Q: What does ML-r²SCAN give for TaGeAl4 (No. 36)?
A: The colour CIELAB (L*) is 81.4.